| Compound | Space group | System | Method | Remark | Result |
|---|---|---|---|---|---|
| TiS2 contact to ML SnO | - | - | ML-r2SCAN+rVV10 with HSE06 band edges | this method failed a lab check | barrier height ΦBn 3.2 eV |
| Ca2ZnN2(001) deposited on Cu2ZnSiS4(010) | - | - | ML-r2SCAN+rVV10 with HSE06 band edges | - | Ev(Ca2ZnN2) - Ev(Cu2ZnSiS4) 1.6 eV |
| Pt2FeTb2 | Immm, orthorhombic | - | ML-r2SCAN | - | E_form -0.9 eV per atom |
| SnMn | Fm-3m | neutral Mn vacancy, Mn-rich | ML-r2SCAN+rVV10 | - | formation enthalpy 0.3 eV |
| Al3Sc4BO12 | Pbam, orthorhombic | - | ML-r2SCAN | - | electronic dielectric permittivity εel (r2SCAN meta-GGA) 3.8 |
| Ru | P6_3/mmc, hexagonal | dilute Hf impurity | ML-r2SCAN | - | heat of solution with respect to the pure elemental solute -0.5 eV |
| CoSi(100)/Bi2Al4O9(100) | - | - | ML-r2SCAN+rVV10 | this method failed a lab check | work of interfacial separation 0.7 J/m^2 |
| Li in W at 450 K | - | - | ML-r2SCAN | - | free energy of solute segregation to grain boundaries -0.8 eV |